Task: estimate the ML-r2SCAN result for a (10-13)-oriented SrLaCu4 surface (P6/mmm, no. 191).
Answer: work function 2.89 eV

Task: estimate the ML-r2SCAN+rVV10 result for Ccce AuSn4(010) on Pm-3m NbCo3(110) (remark: this method failed a lab check).
Answer: interfacial work of separation 3.36 J m-2

Q: What does ML-r2SCAN and r2SCAN+rVV10 give for BiOCl (P4/nmm)?
A: The static εr is 40.2.

Task: estimate the ML-r2SCAN+rVV10 result for a bilayer of TaOBr2 (remark: this method failed a lab check).
Answer: work of adhesion 0.234 J m-2

Task: estimate the ML-r2SCAN result for Li3GeSb3Te7 (R-3, no. 148).
Answer: electronic contribution to the dielectric constant from r2SCAN 19.6

Q: What does ML-r2SCAN and r2SCAN+rVV10 give for La3CoSiS7 (P63)?
A: The static εr is 16.2.

Q: What does ML-r2SCAN give for amorphous As43Ta41Mn9Y7 oxide (remark: a learned potential made the glass)?
A: The formation energy per atom is -2.49 eV per atom.

Q: What does ML-r2SCAN give for Ba3Al3Pt4Au2 (C2/c) (remark: without LO-TO splitting)?
A: The ω_max(Γ) is 315 cm⁻¹.

Task: estimate the ML-r2SCAN result for a neutral Va(Fe) center in FePd6 (C2/m, no. 12) (Fe-rich limit).
Answer: defect formation enthalpy ΔHf 1.87 eV

Q: What does ML-r2SCAN+rVV10 with HSE06 band edges give for a Va(Fe) center in Ag2GaFeO4 (I-4, no. 82) (remark: further charges may be stable)?
A: The acceptor ionization energy (0/-1) is 1.33 eV.

Task: estimate the ML-r2SCAN result for a (010)-oriented BaYCuO3 surface (Pbcm, no. 57).
Answer: γ_surf 0.81 J m-2

Q: What does ML-r2SCAN give for the MnRu–a-HfO2 interface (remark: a learned potential made the glass; this method failed a lab check)?
A: The effective work function (EWF) is 4.27 eV.

Task: estimate the ML model of the study of adsorption in HSE06 (starting from r2SCAN's structures) result for a (100)-oriented VFe4Ga surface (Cmmm, no. 65).
Answer: adsorption energy E_ads of N at the HSE06 level -1.56 eV

Task: estimate the ML-r2SCAN result for a neutral Va(Pd) center in Pd5B2P (I4/mcm, no. 140) (Pd-rich limit).
Answer: defect formation enthalpy ΔHf 0.97 eV

Q: What does ML-r2SCAN+rVV10 give for RuGe2BP4 (I-4, no. 82)?
A: The estimated energy gap is 0.00 eV.

Task: estimate the ML-r2SCAN+rVV10 result for Sr4La8Ta2Mn (R-3m, no. 166).
Answer: G 12.9 GPa

Task: estimate the ML-r2SCAN result for Mn4Hg10Ru3Pt (I4/mmm).
Answer: plasma frequency ωp 3.45 eV

Q: What does ML-r2SCAN+rVV10 give for tetragonal BAsO4(100)/trigonal Rb2PtC2(10-10) (remark: this method failed a lab check)?
A: The interfacial work of separation is 0.46 J m-2.

Q: What does ML-r2SCAN+U and HSE06 give for Sr2NbVO6 (I4/m, no. 87)?
A: The static εr is 30.0.

Task: estimate the ML-r2SCAN result for Zr4Al4GeN4 (Pm, no. 6).
Answer: bulk resistivity at room temperature 33.7 μΩ-cm

Task: estimate the ML-r2SCAN result for Ta3Fe11Pd5Pt5 (Pnma, no. 62).
Answer: plasma frequency ωp 2.76 eV

Q: What does ML-r2SCAN give for Li4Mo5O17 (P-1)?
A: The effective hole mass is 13.0 m_0.

Task: estimate the ML-r2SCAN with HSE06 band edges result for an O(i) center in Ga2Ti2O7 (C2/m, no. 12) (at the allowed chemical potentials that minimize its formation energy) (remark: further charges may be stable).
Answer: E_form (EF at midgap) 2.24 eV

Q: What does ML-HSE06 give for a (001)-oriented BaBiTe2F surface (P4/nmm, no. 129) (from the bulk band edges)?
A: The ionization energy is 5.39 eV.

Q: What does ML-r2SCAN, quasi-harmonic to first order give for zinc-blende YN?
A: The αV/3 at 300 K (r2SCAN) is 3.3 ×10⁻⁶ K⁻¹.

Q: What does ML-r2SCAN give for GaN(10-10) contacted by NbRh?
A: The specific interfacial energy is 1.06 J m-2.

Task: estimate the ML-r2SCAN result for Sr4ON2 (P4_122, no. 91).
Answer: estimated energy gap 0.99 eV

Q: What does ML-r2SCAN give for YCuOS (Pmmn, no. 59)?
A: The high-frequency relative permittivity is 6.42.

Q: What does ML-r2SCAN with HSE06 band edges give for an As(In) center in InAl2As3 (I-4m2, no. 119) (remark: further charges may be stable)?
A: The acceptor ionization energy (0/-1) is 1.87 eV.

Q: What does ML-r2SCAN give for a (105)-oriented Ni2GaGe surface (Pmm2, no. 25)?
A: The γ_surf is 1.43 J m-2.

Q: What does ML-r2SCAN give for Si at infinite dilution in fcc Pt?
A: The dissolution energy from the elemental solute is -1.40 eV.

Q: What does ML-r2SCAN with HSE06 band edges give for InAlAs2(001) contacted by RhSi (remark: this method failed a lab check)?
A: The electron Schottky barrier is 0.61 eV.